Estimates for ideal, clean interfaces

Calculations on Nd2O3(0001) [P-3m1] with a CoSi2(111) [Fm-3m] overlayer with ML-r2SCAN+rVV10 (remark: this method failed a lab check: work of separation) yield a work of separation of 1.76 J/m².